Estimates for ideal, clean interfaces

When Pt(111) on YB6(111) (calcium hexaboride structure) is calculated with surrogate r2SCAN+rVV10 (remark: this method has passed no lab check, and failed one on pairs that react), the ideal work of separation (W_sep) is 3.56 J m-2.
We ran surrogate r2SCAN+rVV10 on a film of InF3(10-14) on MgSiN2(010) and found that its separation work is 2.6 J m-2.